Surrogate-model predictions

Within ML-estimated HSE06, Ga on C's site next to P on C's site in 4H-SiC (P63mc) is found to have a binding energy (positive if they attract) (Ga_C(-1) + P_C(+1) → Ga_C–P_C(0)) of 0.33 eV.
Within surrogate HSE06, Hf-site In paired with Hf-site K (InHf–KHf) in baddeleyite-type HfO2 is found to have a binding energy (positive if they attract) (In_Hf(-1) + K_Hf(-1) → In_Hf–K_Hf(-2)) of 0.57 eV.